Surrogate-model predictions

When the K$_{i}$–Y$_{Mg}$ complex in rock-salt MgO is calculated with surrogate HSE06, the pair binding energy (positive = bound) for (Y$_{Mg}$–K$_{i}$) (q = +1) from Y$_{Mg}$ (q = 0) + K$_{i}$ (q = +1) is 0.07 eV. We ran surrogate HSE06 on the Mn$_{i}$–Mn$_{i}$ complex in sinoite (Si$_2$N$_2$O) (remark: shallow levels aren't counted) and found that its transition level ε(+/0) measured from the VBM is 3.99 eV. When vanadium migration by the vacancy mechanism in Ge [Fd-3m] (diamond-cubic, on Ge's site, paired with a vacancy of Ge, charge +2) is calculated with ML-r2SCAN, the migration barrier is 1.43 eV. We ran surrogate HSE06 on interstitial Fe next to interstitial N in zinc-blende GaAs [F-43m] and found that its pair binding energy (positive = bound) for (Fe$_{i}$–N$_{i}$) (q = -1) from Fe$_{i}$ (q = 0) + N$_{i}$ (q = -1) is 0.63 eV. We ran ML-r2SCAN on Ni-vacancy-assisted migration of Ni-site Ba in fluorite-type NiSi$_2$ [Fm-3m] and found that its migration barrier is 3.35 eV. We ran estimated HSE06 on the Mn$_{i}$–Lu$_{Hf}$ complex in ferroelectric orthorhombic HfO$_2$ and found that its pair binding energy (positive = bound) for (Lu$_{Hf}$–Mn$_{i}$) (q = +4) from Lu$_{Hf}$ (q = -1) + Mn$_{i}$ (q = +5) is 1.13 eV. When Co diffusing interstitially in rutile GeO$_2$ [P4$_2$/mnm] (q=+1) is calculated with surrogate r2SCAN, the migration barrier is 0.58 eV. We ran estimated HSE06 on the Y$_{Ga}$–Sr$_{Zn}$ complex in InGaZnO$_4$ [P2/m] (long-range-ordered alloy) and found that its pair binding energy (positive = bound) for (Sr$_{Zn}$–Y$_{Ga}$) (q = +1) from Sr$_{Zn}$ (q = +1) + Y$_{Ga}$ (q = 0) is 0.1 eV.